Machine-learning estimates, not calculations

I-4 Ni3P(110) on P63/mmc Sm(0001)
functional: ML-predicted r²SCAN+rVV10
interface separation energy: 3.2 J/m2

TaNi2(001) (I4/mmm)/MgB2(10-11) (P6/mmm) junction
functional: ML-predicted r²SCAN+rVV10
interface separation energy: 3.8 J/m2

Yb(100) (Fm-3m)/KDyS2(10-14) (R-3m) junction
functional: ML-predicted r²SCAN+rVV10
remark: this method failed a lab check: work of separation
interface separation energy: 1.1 J/m2

InS(100) (Pnnm)/CsF(100) (Fm-3m) junction
functional: ML-predicted r²SCAN+rVV10
interface separation energy: 0.1 J/m2

Pnma NdBO3(100) on C2/m As2Te3(100)
functional: ML-predicted r²SCAN+rVV10
interface separation energy: 0.3 J/m2

AlTi4N3(0001) (P63/mmc)/LaBO3(101) (Pnma) junction
functional: ML-predicted r²SCAN+rVV10
remark: this method failed a lab check: work of separation
interface separation energy: 1.5 J/m2

I4/mmm OsAl2(001) on P4/mmm K2PdCl4(001)
functional: ML-predicted r²SCAN+rVV10
interface separation energy: 1.8 J/m2

Fm-3m ScB12(111) on Pbcn W2C(010)
functional: ML-predicted r²SCAN+rVV10
interface separation energy: 5.4 J/m2

MoC(10-11) (P-6m2)/WSe2(0001) (P63/mmc) junction
functional: ML-predicted r²SCAN+rVV10
remark: this method failed a lab check: work of separation
interface separation energy: 0.9 J/m2

Zn2SnO4(001) (Imma) [spinel (100)]/PbSe(100) (Fm-3m) junction
functional: ML-predicted r²SCAN+rVV10
interface separation energy: 1.1 J/m2

Co2AlSi2(01-11) (P-3m1)/La(0001) (P63/mmc) junction
functional: ML-predicted r²SCAN+rVV10
interface separation energy: 2.7 J/m2

Fm-3m PaAs(100) on F-43m AlSb(110)
functional: ML-predicted r²SCAN+rVV10
remark: this method failed a lab check: work of separation
interface separation energy: 0.8 J/m2

Li3As(10-11) (P63/mmc)/AcOBr(001) (P4/nmm) junction
functional: ML-predicted r²SCAN+rVV10
interface separation energy: 0.3 J/m2

CuTe(001) (Pmmn)/TiO(001) (C2/m) junction
functional: ML-predicted r²SCAN+rVV10
interface separation energy: 1.2 J/m2

I4/mcm Co2B(101) on Pm-3m MgPd(110)
functional: ML-predicted r²SCAN+rVV10
interface separation energy: 2.9 J/m2

ZrTe(10-10) (P-6m2)/CoSn(0001) (P6/mmm) junction
functional: ML-predicted r²SCAN+rVV10
interface separation energy: 1.2 J/m2

CaMoO4(001) (I41/a)/CdP2(100) (Pna21) junction
functional: ML-predicted r²SCAN+rVV10
interface separation energy: 0.6 J/m2

W2B(101) (I4/mcm)/TaVO5(100) (Pnma) junction
functional: ML-predicted r²SCAN+rVV10
remark: this method failed a lab check: work of separation
interface separation energy: 2 J/m2

YbIn(110) (Pm-3m)/La4Ti3O12(10-14) (R-3) junction
functional: ML-predicted r²SCAN+rVV10
remark: this method failed a lab check: work of separation
interface separation energy: 1.5 J/m2

RbSmO2(10-14) (R-3m)/ZnTe(110) (F-43m) junction
functional: ML-predicted r²SCAN+rVV10
interface separation energy: 0.5 J/m2

Pt2Ge3(201) (Pnma)/Nb3Si2(100) (P4/mbm) junction
functional: ML-predicted r²SCAN+rVV10
interface separation energy: 3.3 J/m2

Sb(0001) (R-3m)/GaSb(111)A (F-43m) junction
functional: ML-predicted r²SCAN+rVV10
remark: this method failed a lab check: work of separation
interface separation energy: 0.6 J/m2

Co2FeGa(100) (Fm-3m)/BaHBr(001) (P4/nmm) junction
functional: ML-predicted r²SCAN+rVV10
remark: this method failed a lab check: work of separation
interface separation energy: 0.6 J/m2

Cu(111) (Fm-3m)/KI(100) (Fm-3m) junction
functional: ML-predicted r²SCAN+rVV10
remark: this method failed a lab check: work of separation
interface separation energy: 0.4 J/m2

Cu3NbS4(110) (P-43m)/Rb2Se(110) (Fm-3m) junction
functional: ML-predicted r²SCAN+rVV10
interface separation energy: 1.1 J/m2

Pd7Se4(110) (P21212)/Nb2GaC(0001) (P63/mmc) junction
functional: ML-predicted r²SCAN+rVV10
interface separation energy: 4.2 J/m2

P6/mmm TaB2(0001) on I4/mmm WSi2(001)
functional: ML-predicted r²SCAN+rVV10
interface separation energy: 4.8 J/m2

TeO3(01-12) (R-3c)/Ca3SnO(110) (Pm-3m) junction
functional: ML-predicted r²SCAN+rVV10
interface separation energy: 4.1 J/m2

PdTe2(0001) (P-3m1)/Ni3N(11-21) (P6322) junction
functional: ML-predicted r²SCAN+rVV10
interface separation energy: 2 J/m2

R-3m RbYS2(0001) on R-3m UO2F2(0001)
functional: ML-predicted r²SCAN+rVV10
interface separation energy: 0.4 J/m2

CoAl(110) (Pm-3m)/BaMg2Bi2(10-11) (P-3m1) junction
functional: ML-predicted r²SCAN+rVV10
remark: this method failed a lab check: work of separation
interface separation energy: 1.2 J/m2

Pb(111) on a WB(112) (α-MoB structure) substrate
functional: ML-predicted r²SCAN+rVV10
remark: this method has passed no lab check, and failed one on pairs that react
work of interfacial separation per unit area: 1.6 J/m2